Estimated by a model fitted to DFT

## hexagonal Pm(0001)/tetragonal CsAgO(110) stack
ML-predicted r²SCAN+rVV10 results
remark: this method failed a lab check: work of separation
W_sep: 1.79 J/m²

## interface between Y(0001) and rock salt-structured MgO(110)
ML-predicted r²SCAN+rVV10 results
remark: this method failed a lab check: a work of adhesion's change between two substrates
W_sep: 2.32 J/m²

## hexagonal TiB2(0001)/B2 TbMg(111) stack
ML-predicted r²SCAN+rVV10 results
W_sep: 4.21 J/m²

## interface between TiAl(101) and rutile-structured RuO2(110)
ML-predicted r²SCAN+rVV10 results
remark: this method has passed no lab check, and failed one on pairs that react
W_sep: 4.63 J/m²

## orthorhombic PtSi(011)/L12 ThRh3(100) stack
ML-predicted r²SCAN+rVV10 results
W_sep: 4.64 J/m²

## tetragonal TaO2(100)/zinc-blende AlSb(111)B stack
ML-predicted r²SCAN+rVV10 results
remark: this method failed a lab check: work of separation
W_sep: 0.73 J/m²

## cubic Rb2O(111)/cubic ZrO2(111) stack
ML-predicted r²SCAN+rVV10 results
W_sep: 0.42 J/m²

## fcc Au(111)/PbFCl-type BaHCl(001) stack
ML-predicted r²SCAN+rVV10 results
remark: this method failed a lab check: work of separation
W_sep: 0.5 J/m²

## hexagonal Hf(0001)/hexagonal MoN(11-20) stack
ML-predicted r²SCAN+rVV10 results
W_sep: 4.79 J/m²

## P-3m1 MgO2H2(0001) on Cmc21 Si2N2O(100)
ML-predicted r²SCAN+rVV10 results
W_sep: 1 J/m²

## L12 HfIr3(111)/rhombohedral Y2C(0001) stack
ML-predicted r²SCAN+rVV10 results
W_sep: 3.72 J/m²

## D03 Fe3Si(100)/rhombohedral NiS(10-11) stack
ML-predicted r²SCAN+rVV10 results
W_sep: 3.45 J/m²